a-Ni-B-Mo (9 at.% B and 9 at.% Mo, balance Ni)
functional: ML-r2SCAN
remark: a learned potential made the glass
ΔEf: 0.1 eV/atom

melt-quenched amorphous Hf-Y-O (cation ratio Hf:Y = 97:3)
functional: ML-r2SCAN+rVV10
remark: a learned potential made the glass
ΔEf: -3.7 eV/atom

melt-quenched amorphous Si₂₇.₁B₈.₁O₆₁.₅N₃.₂
functional: ML-r2SCAN+rVV10
remark: a learned potential made the glass
ΔEf: -2.8 eV/atom

amorphous Ti52Hf48 oxide
functional: ML-r2SCAN+rVV10
remark: a learned potential made the glass
ΔEf: -3.5 eV/atom

amorphous Al68Si32 oxynitride with 12% N
functional: ML-r2SCAN+rVV10
remark: a learned potential made the glass
ΔEf: -2.9 eV/atom

melt-quenched amorphous Cu-N-O (10 at.% N and 2 at.% O, balance Cu, 2.441 g/cc)
functional: ML-r2SCAN+rVV10
remark: a learned potential made the glass
ΔEf: 0.3 eV/atom

amorphous Si65Fe35 oxynitride with 31% N
functional: ML-r2SCAN+rVV10
remark: a learned potential made the glass
ΔEf: -2.1 eV/atom

amorphous Sc66H34 at 2.461 g/cm³
functional: ML-r2SCAN+rVV10
remark: a learned potential made the glass
ΔEf: -0.2 eV/atom

melt-quenched amorphous gallium indium tin zinc oxide (Ga₀.₄₈In₀.₂₇Sn₀.₁₃Zn₀.₁₂O₁.₅₀₅)
functional: ML-r2SCAN+rVV10
remark: a learned potential made the glass
ΔEf: -1.9 eV/atom

melt-quenched amorphous Si₂₄.₇Mg₁₀.₁B₉.₂O₂₁.₃N₃₄.₇
functional: ML-r2SCAN+rVV10
remark: a learned potential made the glass
ΔEf: -1.7 eV/atom

amorphous Ba43B31Al26
functional: ML-r2SCAN
remark: a learned potential made the glass
ΔEf: -0.3 eV/atom

melt-quenched amorphous (Ti₀.₆₅Sn₀.₃₅)O₂
functional: ML-r2SCAN+rVV10
remark: a learned potential made the glass
ΔEf: -2.8 eV/atom

amorphous C93H7 at 1.587 g/cm³
functional: ML-r2SCAN+rVV10
remark: a learned potential made the glass
ΔEf: 0.5 eV/atom

melt-quenched amorphous silicon aluminum boron barium oxide (Si₀.₄₃Al₀.₂₈B₀.₁₈Ba₀.₁₁O₁.₆₆)
functional: ML-r2SCAN+rVV10
remark: a learned potential made the glass
ΔEf: -3.0 eV/atom

melt-quenched amorphous SiC₀.₁₈₇N₀.₁₄₇ (2.417 g/cc)
functional: ML-r2SCAN+rVV10
remark: a learned potential made the glass
ΔEf: 0.1 eV/atom

amorphous Ti45W37Y18 oxide
functional: ML-r2SCAN+rVV10
remark: a learned potential made the glass
ΔEf: -2.9 eV/atom